A fitted model's guesses:

bcc lanthanum metal, dilute Fe solute by ML-DFT (r2SCAN) => solution energy referenced to the solute's elemental chemical potential 1.11 eV
VW2AlB4 in P6_3/mmc, (10-14)-oriented surface by ML-DFT (r2SCAN) => work function φ 4.64 eV
Na3Ce2PaS6 in C2/m by ML-DFT (r2SCAN) => free-carrier plasma frequency 0.81 eV
Au(001) bonded to CaF2(110) (fluorite structure) by ML-r2SCAN+rVV10 with HSE06 band edges => Schottky barrier height for electrons 5.32 eV
a-As15Sb41Se44 (at.%) by an ML model of a learned potential => mass density 5.27 g cm⁻³
Ra5BeTa24O66 in C2 by ML-hybrid DFT (HSE06) => predicted bandgap 4.60 eV
KCdCl3 in R-3 by ML-hybrid DFT (HSE06) => optical permittivity ε_opt 2.73
zinc selenogallate in I-4, Na_Zn defect by ML-DD-RSH-CAM (remark: further charges may be stable) => acceptor ionization energy (−1/0) 0.51 eV